Task: estimate the ML-r2SCAN+rVV10 result for orthorhombic O$_{4}$Sr$_{2}$Zr (Pbam).
Answer: cohesive energy per atom with spin-orbit coupling (SOC) 6.4 eV atom⁻¹

Q: What does ML-r2SCAN meta-GGA give for tetragonal LiO$_{6}$TaW (P$\bar{4}$2$_{1}$m)?
A: The mean sound speed is 3.5 km/s.

Task: estimate the ML-r2SCAN meta-GGA result for hexagonal B$_{7}$H$_{28}$LiScYb (P6$_{3}$).
Answer: predicted band gap in the presence of spin-orbit coupling 1.0 eV

Q: What does ML-r2SCAN+U and HSE06 give for tetragonal InMoO$_{6}$Sc$_{2}$ (I$\bar{4}$c2)?
A: The sum of infrared (IR) band intensities is 9515 km/mol.